A fitted model's guesses for known or invented materials (not simulated directly):

SrMg3Si4O12 (P21, monoclinic) | ML-r2SCAN | formation energy per atom: -3.1 eV per atom
Ca2YYb3HfSi2O14 (C2, monoclinic) | ML-HSE06 | static εr: 16
Lu3Zr2ScO10 (Cc, monoclinic) | ML-r2SCAN | ε_inf: 4.2
Ni2PdPt (P4/mmm, tetragonal) | ML-r2SCAN | bulk modulus B: 210 GPa
KBaScPoO6 (R-3m, rhombohedral) | ML-r2SCAN+U | effective hole mass: 2.5 m_0
PmCu (Cmcm, orthorhombic) | ML-r2SCAN | ρ(300 K): 45 μΩ-cm
monolayer HfS2 on a Co(10-10) electrode | ML-r2SCAN+rVV10 with HSE06 band edges (remark: this method failed a lab check) | n-type barrier height: 0.4 eV
a-SiO2–B2O3–Al2O3 (65.8 mol% SiO2, 28.2 mol% B2O3, 6 mol% Al2O3) | ML-r2SCAN+rVV10 (remark: a learned potential made the glass) | formation energy: -2.8 eV per atom
Be in Ir at 500 K | ML-r2SCAN | Gibbs free energy of grain boundary segregation: -0.7 eV
Ca2Cu2In (Pna21, orthorhombic) | ML-r2SCAN | formation energy per atom: -0.3 eV per atom
Ir(001) bonded to AlPO4(10−12) (berlinite type) | ML-r2SCAN+rVV10 with HSE06 band edges | n-type barrier height: 3.4 eV
Sc5GaS4 (I4/m, tetragonal) | ML-r2SCAN+rVV10 | estimated bandgap: 0.0 eV
Ba4Sr4Ag9 (P-62m, hexagonal) | ML-r2SCAN | plasma energy: 2.6 eV
SrPt2O3 (Cmc21, orthorhombic) | ML-r2SCAN+U | bulk modulus B: 124 GPa
Ca5Si2P6 (Pbam, orthorhombic), Ca_{i} migration, ion charge: 2, path: the easiest | ML-r2SCAN+rVV10 on a learned potential's paths | migration energy ΔEm: 0.8 eV
MgZr2Ni6Ag (C2/m, monoclinic) | ML-r2SCAN | shear modulus G: 60 GPa